Surrogate-model predictions

According to estimated r2SCAN+rVV10, a film of cubic CsPbBr3(100) on cubic MgSe(100) has a work of separation per unit area of 0.39 J m⁻².
According to estimated r2SCAN+rVV10, a film of hexagonal WC(11-20) on cubic PbSe(110) (remark: this method failed a lab check: work of separation) has a work of separation per unit area of 1.8 J m⁻².
At the estimated r2SCAN+rVV10 level, Sr(111) bonded to TaSi2(0001) (remark: this method has passed no lab check, and failed one on pairs that react) shows an interface separation energy of 1.93 J m⁻².
At the estimated r2SCAN+rVV10 level, Fm-3m Ni(110) on P63/mmc YSF(0001) (remark: this method failed a lab check: work of separation) shows a work of separation per unit area of 0.9 J m⁻².